Surrogate-model predictions

B2 TbZn(111) on hexagonal perovskite Ba₅Ta₄O₁₅(0001) was studied in ML-predicted r²SCAN+rVV10 (remark: this method failed a lab check: work of separation), where its work of separation equals 1.76 J/m².